Predictions of a model fitted to DFT for possibly hypothetical materials:

[ML-r2SCAN] Nd2Zn5Ge3 [No. 38]: L* value = 79.5